Estimates, from a fitted model

Table. ML-estimated formation enthalpy [eV/atom].
O5 Y2 Zr1: -3.90
Cd1 Li1: -0.28
Ge2 O7 Pr2: -2.89
Ti2Hg3Se7: -0.69
PbGe: 0.15
O8 Sr5 Zn3: -2.59
Ag8 Ge1 O6: -0.51
GdNi₀.₄₃Ga₂.₅₇: -0.66
Co5 Ge1: -0.09
Ga3 Mn1: -0.17
Nb2Sb: -0.33
Ba3LiSc2ClO10: -2.85
In4 P3: -0.27
B1 Cu1 Se1: -0.08
As1 Co5: -0.06
Tb1 Te2: -1.35
Cu₁.₈₂Co₀.₁O₀.₇₈N₀.₃: -0.34
K1 Lu1 O2 (R-3m, rhombohedral): -3.08
NbFe3Br11: -0.85
B6 La5 Mn19: -0.24
titanium orthosilicate (TiSiO₄): -3.20
Au1 Ni3: 0.00
In3 Sr1 (Pm-3m, cubic): -0.41
TeO: -0.81